Machine-learning estimates (not calculations)

We ran ML-r²SCAN on TlScW2O8 in P2/c (remark: without LO-TO splitting) and found that its ω_max(Γ) is 945 1/cm. We ran ML-r2SCAN with HSE06's shift on amorphous In54Al46 oxide (remark: a learned potential made the glass; this method failed a lab check) and found that its predicted Eg (Tauc) is 2.96 eV. We ran ML-r²SCAN on amorphous Co61Al39 oxide (remark: a learned potential made the glass) and found that its DC dielectric constant is 11.4. We ran ML-r2SCAN with hybrid band edges on amorphous Lu0.9Be0.1O1.05N0.26 on GaN (remark: a learned potential made the glass; this method failed a lab check) and found that its electron tunneling barrier is 1.11 eV. We ran an ML model of a dielectric-dependent hybrid + spin-orbit coupling on β-In0.25Ga1.75O3/β-Al0.25In0.25Ga1.5O3 on β-Al1.5In0.5O3(−201) (remark: this method failed a lab check) and found that its VBO (β-In0.25Ga1.75O3 relative to β-Al0.25In0.25Ga1.5O3) is 0.00 eV. When the (111) surface of Lu4O4Se3 in Amm2 is calculated with ML-RPBE, the ΔE_C (RPBE) is 4.12 eV. When Mo6O20Zr in P-1, #2 is calculated with ML-r²SCAN, the hole eff. mass is 5.4 mₑ. We ran ML-r2SCAN, quasi-harmonic to first order on C5F3Sc8 in P-4m2, #115 and found that its mean linear thermal expansion coefficient at 300 K from r2SCAN is 9.1 ppm/°C. When a film of gallium selenide (0001) [P-6m2] on dicalcium silicide (001) [Pnma] is calculated with ML-r2SCAN+rVV10 (remark: this method failed a lab check), the work of separation (WoS) is 0.47 J m⁻². When a-Te87Ge7Sb6 is calculated with ML-r2SCAN+rVV10 (remark: a learned potential made the glass), the E_form is 0.10 eV/atom. When a Cd0.5Zn0.5S/AlP0.125As0.875 heterostructure (substrate: GaAs(110)) is calculated with ML-HSE06 + spin-orbit coupling (remark: this method failed a lab check), the VBO (Zn0.5Cd0.5S relative to AlAs0.875P0.125) is -1.08 eV. When AlF5Mn in Pna2_1, #33 is calculated with ML-r2SCAN+U and HSE06, the high-frequency dielectric constant is 2.05. We ran ML-r2SCAN with HSE06 band edges on scandium monosilicide/aluminum nitride (10-10) (remark: this method failed a lab check) and found that its n-type Schottky barrier height is 2.44 eV. We ran ML-r2SCAN with HSE06 band edges on lead at the bismuth position in Bi7Nb3O18 in P1, #1 (in the growth that favours it most) (remark: further charges may be stable) and found that its defect formation enthalpy with the Fermi energy at midgap is 0.15 eV. When silver thioarsenate in Pmn2_1, #31 is calculated with ML-r2SCAN and r2SCAN+rVV10, the high-frequency dielectric constant is 7.31. When a-S47As23Se22Ge8 is calculated with ML-r2SCAN+D3 (remark: a learned potential made the glass), the predicted band gap excluding tail states is 2.07 eV. When Cl15In3Mg6Sb4Sc2 in R3, #146 is calculated with ML-r2SCAN+rVV10, the isotopically pure average lattice thermal conductivity at 300 K (r2SCAN, BTE) is 0.72 W/(m K). When amorphous Al57Hf24La19 oxide is calculated with ML-r2SCAN+rVV10 (remark: a learned potential made the glass), the E_form is -3.48 eV/atom. When the Li15NaO8 (111) surface in F-43m, #216 (from the bulk band edges) is calculated with ML-r2SCAN+U, the VBM depth below vacuum is 3.86 eV. When the (001) surface of Ba4Pd in P2/m is calculated with ML-r2SCAN+rVV10, the work function is 2.41 eV. We ran ML-r2SCAN+U on B3Mg2Mn3O9Zn in P1, #1 and found that its predicted energy band gap is 2.27 eV. When Li2Pt3Si in R-3m, #166 is calculated with ML-HSE, the predicted energy band gap is 0.00 eV. When Zr12Cu5Ir15 in C2/m is calculated with ML-r²SCAN, the bulk modulus B is 210 GPa. When TiPt8/indium phosphide (100) is calculated with ML-r2SCAN with HSE06 band edges (remark: this method failed a lab check), the n-type Schottky barrier height is 0.42 eV.